Machine-learning estimates, not calculations

indium disilicate (110) covered by silver(111) | surrogate r²SCAN+rVV10 (remark: this method failed a lab check: work of separation) | work of separation W_sep 0.98 J m-2
magnesium tungstate (010) covered by iridium(110) | surrogate r²SCAN+rVV10 (remark: this method failed a lab check: work of separation) | work of separation W_sep 1.02 J m-2
SrZn2P2(10-11) covered by calcium sulfide (100) | surrogate r²SCAN+rVV10 | work of separation W_sep 0.83 J m-2
Pm-3m CoAl(110) on Pm-3m BaSnO3(110) | surrogate r²SCAN+rVV10 (remark: this method failed a lab check: work of separation) | work of separation W_sep 2.15 J m-2
P63/mmc Hf(0001) on I4/m CsAgO(110) | surrogate r²SCAN+rVV10 (remark: this method failed a lab check: work of separation) | work of separation W_sep 2.48 J m-2
Ti5Al2C3(0001) covered by ScNi2(111) | surrogate r²SCAN+rVV10 | work of separation W_sep 4.76 J m-2
Mo3Ga(100) covered by ThNi2(10-10) | surrogate r²SCAN+rVV10 | work of separation W_sep 5.02 J m-2
interface between hafnium(0001) and B-terminated dimolybdenum boride (001) | surrogate r²SCAN+rVV10 (remark: this method has passed no lab check, and failed one on pairs that react) | work of separation W_sep 4.78 J m-2